Estimated by a model fitted to DFT

We ran surrogate r2SCAN+rVV10 on a KHoS2(0001) (R-3m)/RuSb2(101) (Pnnm) stack and found that its interfacial work of separation is 0.3 J/m².